Calculated results with some random noise added

approximate HSE06 run on CuAu-type InGaAs2, S on As's site next to a vacancy of As, an ordered alloy finished: +2/0 ionization level above the VBM = 0.93 eV
approximate HSE06 run on monoclinic ZrO2, C on O's site next to Sr on Zr's site finished: transition level above valence band (+2/0) = 3.42 eV
approximate HSE06 run on cubic Y2O3 (Ia-3), Ge replacing an Y atom (remark: some electrons of Ge_Y(-2) may be the host's own; some electrons of Ge_Y(-3) may be the host's own) finished: (-2/-3) level measured from the valence band maximum = 4.95 eV
approximate HSE06 run on fluorite CaF2, complex of the F vacancy and a vacant Ca site at nearest-neighbour separation finished: transition level above valence band (0/-1) = 1.78 eV
approximate HSE06 run on corundum (Al2O3), complex of a gallium atom occupying an aluminum site and zinc on the aluminum site finished: transition level above valence band (+1/0) = 0.21 eV
approximate HSE06 run on HfZrO4 (Pc), Y at a site normally held by Hf adjacent to N on the O sublattice, an ordered alloy finished: transition level above valence band (0/-2) = 2.09 eV
approximate HSE06 run on BN (F-43m), single S atom replacing N and the Si-on-B substitution on neighbouring sites finished: transition level for +2/+1 relative to the VBM = 3.63 eV
approximate HSE06 run on hafnon (HfSiO4), one Al atom in place of a host Si atom adjacent to the Al_Si substitutional defect (remark: the host may rearrange around Al_Si–Al_Si(+2); the host may rearrange around Al_Si–Al_Si(+1)) finished: ε(+2/+1) referenced to the valence band edge = 0.15 eV
approximate HSE06 run on hexagonal La2O3, complex of a vacant La site and one Zr atom in place of a host La atom at nearest-neighbour separation finished: thermodynamic -2/-3 level above the valence band = 4.79 eV
approximate HSE06 run on rhombohedral LaAlO3, V_Al-H_i complex (remark: at or just beyond a band edge in HSE06) finished: -2/-4 level relative to the VBM = 5.89 eV
approximate HSE06 run on beta-Ga2O3 (C2/m), Li-on-Ga substitution and substitutional Cl on the O site on neighbouring sites (remark: the host may rearrange around Cl_O–Li_Ga(+2)) finished: (+2/+1) level measured from the valence band maximum = 0.31 eV
approximate HSE06 run on monoclinic HfO2, nearest-neighbor pair of a Cu interstitial and an In_Hf substitution finished: ε(+2/+1) − E_V = 1.15 eV
approximate HSE06 run on Si2N2O (Cmc21), B on Si's site next to interstitial H finished: +1/0 level relative to the VBM = 0.01 eV
approximate HSE06 run on zincite (ZnO), Zn vacancy beside a vacant O site finished: energy of the +1/0 transition above the valence band top = 0.75 eV